Estimates, from a fitted model

Columns: ML-estimated enthalpy of formation [eV per atom]; ML-estimated highest optical phonon frequency [cm-1]
As7Ir2Sr2: -0.73 260
Ba5As9: -0.9 240
K6Ca3Ag4SiO10: -1.9 790
Li0.25V0.75H1.92: -0.22 1600
O7SbY3: -3.3 800
Cr3O16Sm5Ti2: -3.3 740
Mn0.28Zn0.72: -0.08 250
B3La2Li3O9: -3.0 1300
Nb1.0165Zr0.0535S2: -1.2 410
MgN6: 0.21 2300
Cs3NaO8W2: -2.3 920
TeInBr7: -0.64 230
Ce0.27La0.73O1.9: -3.7 590
GaNb2V: -0.22 280
B2F8Mg: -3.3 1100
As4Cs12S13 [I-43m]: -1.1 400
MoO6Te: -1.5 940
Mo3C2: -0.15 730
Eu2V2S7: -1.5 410
SbP: -0.04 310
Cs4Pb9: -0.27 130
F6SnSr: -3.3 620
Cr4FeIn5: 0.04 240
AlEuP4: -0.8 470
NbNi2: -0.23 250
Se2TiIn: -0.9 270
CsMn4O9: -2.0 790
MnNa2O3: -1.9 620
TaP0.332Bi0.498: -0.35 420
Mn2.82O0.18N1.95 [I4/mmm]: -0.52 660
H2SSc4Se6: -1.5 1100
La0.048Tm0.912Te: -1.6 160